Estimated by a model fitted to DFT

| formula | symmetry | case | theory | remark | result |
|---|---|---|---|---|---|
| cubic boron arsenide | - | Ag-on-B substitution complexed with a P-on-B substitution | ML-DFT-HSE06 | shallow levels aren't counted | charge-state transition level (+/2+) referenced to the VBM 0.02 eV |
| wurtzite BeO | P63mc | Se on O's site next to a vacancy of Be | surrogate DFT-HSE06 | shallow levels aren't counted | charge-state transition level (0/+) referenced to the VBM 2.37 eV |
| ceria (CeO2) | - | In-on-Ce substitution complexed with H at an interstitial site | ML-estimated DFT-HSE06 | shallow levels aren't counted | charge-state transition level (-/0) referenced to the VBM 3.45 eV |
| monoclinic gallium oxide | - | Mn-on-Ga substitution complexed with the Ga self-interstitial | ML-estimated DFT-HSE06 | shallow levels aren't counted | charge-state transition level (+/2+) referenced to the VBM 4.15 eV |
| bixbyite indium oxide | Ia-3 | Ba-on-In substitution complexed with the O self-interstitial | ML-predicted DFT-HSE06 | shallow levels aren't counted | charge-state transition level (0/+) referenced to the VBM 1.14 eV |
| HfSiO4 | I41/amd | F on O's site next to interstitial Na | estimated DFT-HSE06 | shallow levels aren't counted | charge-state transition level (2-/0) referenced to the VBM 6.53 eV |
| 4H-silicon carbide | - | H-on-Si substitution complexed with a P-on-C substitution | ML-predicted DFT-HSE06 | shallow levels aren't counted | charge-state transition level (-/0) referenced to the VBM 1.31 eV |
| θ-Al2O3 | C2/m | Li on Al's site next to Si on Al's site | ML-DFT-HSE06 | shallow levels aren't counted | charge-state transition level (-/0) referenced to the VBM 1.12 eV |
| bixbyite scandium oxide | - | K-on-Sc substitution complexed with an O vacancy | ML-DFT-HSE06 | shallow levels aren't counted | charge-state transition level (-/0) referenced to the VBM 4.27 eV |
| cadmium telluride | - | Fe-on-Cd substitution complexed with a Mg-on-Cd substitution | ML-DFT-HSE06 | shallow levels aren't counted | charge-state transition level (0/+) referenced to the VBM 0.06 eV |
| silicon | - | substitutional Be complexed with O at an interstitial site | surrogate DFT-HSE06 | shallow levels aren't counted | charge-state transition level (-/0) referenced to the VBM 0.19 eV |
| monoclinic hafnium oxide | P21/c | Br-on-O substitution complexed with an Y-on-Hf substitution | ML-estimated DFT-HSE06 | shallow levels aren't counted | charge-state transition level (2-/-) referenced to the VBM 5.41 eV |
| fluorite calcium fluoride | - | Cu-on-Ca substitution complexed with a Mg-on-Ca substitution | ML-estimated DFT-HSE06 | shallow levels aren't counted | charge-state transition level (+/2+) referenced to the VBM 0.74 eV |
| zircon (ZrSiO4) | - | As-on-O substitution complexed with an In-on-Si substitution | ML-predicted DFT-HSE06 | shallow levels aren't counted | charge-state transition level (0/+) referenced to the VBM 2.48 eV |
| CuAu-I ordered InGaAs2 | P-4m2 | Zr-on-In substitution complexed with Cr at an interstitial site, alloy with ordered site occupancy | surrogate DFT-HSE06 | shallow levels aren't counted | charge-state transition level (+/2+) referenced to the VBM 0.53 eV |
| cubic diamond (carbon) | - | substitutional Ga complexed with Cr at an interstitial site | ML-estimated DFT-HSE06 | shallow levels aren't counted | charge-state transition level (-/0) referenced to the VBM 4.81 eV |
| gallium antimonide | - | Ga antisite on the Sb site complexed with a Ti-on-Ga substitution | ML-DFT-HSE06 | shallow levels aren't counted | charge-state transition level (-/0) referenced to the VBM 0.03 eV |
| zinc-blende SiGe | - | Mn at an interstitial site complexed with Ni at an interstitial site, alloy with ordered site occupancy | estimated DFT-HSE06 | shallow levels aren't counted | charge-state transition level (0/+) referenced to the VBM 0.79 eV |
| aluminum nitride | - | Sn-on-Al substitution complexed with a Te-on-N substitution | surrogate DFT-HSE06 | shallow levels aren't counted | charge-state transition level (0/2+) referenced to the VBM 3.56 eV |
| Cu2O | Pn-3m | Ti on Cu's site next to interstitial Mn | surrogate DFT-HSE06 | shallow levels aren't counted | charge-state transition level (2+/3+) referenced to the VBM 0.09 eV |
| IGZO | P2/m | Cd-on-Ga substitution complexed with Cr at an interstitial site, alloy with ordered site occupancy | ML-predicted DFT-HSE06 | shallow levels aren't counted | charge-state transition level (2+/3+) referenced to the VBM 0.4 eV |
| rutile (titanium dioxide) | - | Co at an interstitial site complexed with Cr at an interstitial site | ML-estimated DFT-HSE06 | shallow levels aren't counted | charge-state transition level (2+/3+) referenced to the VBM 2.33 eV |
| HZO | Pc | Na-on-Hf substitution complexed with a Sr-on-Hf substitution, alloy with ordered site occupancy | surrogate DFT-HSE06 | shallow levels aren't counted | charge-state transition level (3-/-) referenced to the VBM 1.55 eV |
| tetragonal SrTiO3 | I4/mcm | N on O's site next to interstitial Cu | estimated DFT-HSE06 | shallow levels aren't counted | charge-state transition level (6+/7+) referenced to the VBM 0.94 eV |
| monoclinic zirconia | P21/c | N at an interstitial site complexed with vanadium at an interstitial site | ML-DFT-HSE06 | shallow levels aren't counted | charge-state transition level (5+/6+) referenced to the VBM 0.65 eV |
| diamond-cubic Ge | Fd-3m | Au on Ge's site next to S on Ge's site | ML-DFT-HSE06 | shallow levels aren't counted | charge-state transition level (-/0) referenced to the VBM 0.54 eV |
| gallium nitride | - | Co at an interstitial site complexed with the N self-interstitial | ML-DFT-HSE06 | shallow levels aren't counted | charge-state transition level (+/2+) referenced to the VBM 1.33 eV |
| ZnTe | F-43m | F on Te's site next to F on Te's site | estimated DFT-HSE06 | shallow levels aren't counted | charge-state transition level (2-/0) referenced to the VBM 1.94 eV |
| cubic yttrium oxide | - | B-on-Y substitution complexed with the O self-interstitial | estimated DFT-HSE06 | shallow levels aren't counted | charge-state transition level (2-/0) referenced to the VBM 2.1 eV |
| zinc-blende GaP | F-43m | F on P's site next to interstitial O | ML-predicted DFT-HSE06 | shallow levels aren't counted | charge-state transition level (0/+) referenced to the VBM 0.97 eV |
| MgO | Fm-3m | interstitial Cu next to interstitial Cu | ML-predicted DFT-HSE06 | shallow levels aren't counted | charge-state transition level (0/2+) referenced to the VBM 5.15 eV |
| β-silicon nitride | - | As-on-Si substitution complexed with Li at an interstitial site | estimated DFT-HSE06 | shallow levels aren't counted | charge-state transition level (4-/2-) referenced to the VBM 5.78 eV |